Estimates, from a fitted model

Table. ML-estimated electrical resistivity [μΩ-cm].
NbAgBi, 160
Cu$_{0.04}$PdTe$_{1.2}$S$_{0.8}$, 91
CuSi, 14.7
Os$_{0.2}$Ru$_{0.8}$, 9.0
Al$_5$LaSb (P4/mmm, #123), 37.6
LaMnO$_5$Sb$_4$, 94
TbCo3CuB (No. 191), 36.5
Ag6Sn5, 23.0
Hf$_{0.75}$W$_{0.25}$C$_{1.007}$, 84
PrSiTe, 90
Ga$_2$Si, 20.3
Al$_6$Cr$_6$Dy, 100
Pt$_2$Se, 43.7
CaHo2FeNiP4, 140
NbSi, 39.6
SrWO3, 17.6